Q: What does ML-r2SCAN+rVV10 give for Mg₂Sn₃Ge₁₀Te₉Se₁₀ (P-1)?
A: The average electron effective mass is 0.38 m_e.

Q: What does ML-DFT (r2SCAN) give for a (110)-oriented SbRh surface (Pm-3m)?
A: The r²SCAN ΔE_ads(H) is -0.17 eV.

Q: What does ML-r2SCAN with HSE06 band edges give for a native Cd interstitial (Cdᵢ) in Cd₃(PaO₄)₂ (P2₁/c) (remark: further charges may be stable)?
A: The (+/0) charge transition level above the VBM is 3.29 eV.

Q: What does ML-r2SCAN on a learned potential's paths give for C vacancy migration in ordered Ti₀.₅Zr₀.₅C (P4/mmm) (path: the easiest)?
A: The migration energy ΔEm is 3.77 eV.

Task: estimate the ML-DFT (r2SCAN) result for MgAl₃Zn₂GaCu₂ (Imma).
Answer: enthalpy of formation -0.08 eV per atom

Task: estimate the ML-r2SCAN+rVV10 result for Cmc21 Sr2Nb2O7(010) on F-43m GaP(110) (remark: this method failed a lab check).
Answer: work of separation W_sep 0.87 J m-2

Task: estimate the ML-r2SCAN+rVV10 result for the Ag₃AsS₄(110)/monoclinic HfZrO₄(001) [ferroelectric hafnia (100)] interface (remark: this method failed a lab check).
Answer: work of separation W_sep 0.51 J m-2

Q: What does ML-DFT (r2SCAN) give for Ca₂YTaS₆ (Pc)?
A: The average electron effective mass is 1.03 m_e.

Q: What does ML-r2SCAN+rVV10 with HSE06 band edges give for F-43m InSb(110) on Pnma Sr2Sn(001)?
A: The hole barrier from InSb into Sr₂Sn is -0.35 eV.

Q: What does ML-DFT (r2SCAN) give for the crystalline ZrC/Al₂O₃ interface, with 2 interfacial O atoms per nm² (remark: a learned potential made the glass; this method failed a lab check)?
A: The effective gate work function φm,eff is 3.54 eV.

Q: What does ML-hybrid DFT (HSE06) give for a (112)-oriented ordered Ba₀.₅Sr₀.₅WO₄ surface (I-4m2) (from the bulk band edges)?
A: The E_vac − E_VBM is 8.25 eV.

Q: What does ML-r2SCAN+rVV10 give for amorphous Ge₆₄Hf₁₅Se₂₁ (remark: a learned potential made the glass)?
A: The Young's modulus is 72 GPa.

Task: estimate the ML-DFT (r2SCAN) result for Ba2N2I (C2/c).
Answer: bulk resistivity at room temperature 108 μΩ·cm

Task: estimate the ML-r2SCAN+rVV10 with HSE06 band edges result for Fm-3m LaBi(100) on Pnma SrZrO3(101) (remark: this method failed a lab check).
Answer: n-type SBH 0.97 eV

Q: What does ML-r2SCAN+rVV10 with HSE06 band edges give for Ta₃N₅(001) covered by Sr₃Ti₂O₇(001)?
A: The hole barrier from Sr₃Ti₂O₇ into Ta₃N₅ is -1.81 eV.

Q: What does ML-hybrid DFT (HSE06) give for a Nb-for-W substitution (NbW) in Bi₂WO₆ (Pca2₁) (remark: further charges may be stable)?
A: The (0/−) charge transition level above the VBM is 0.56 eV.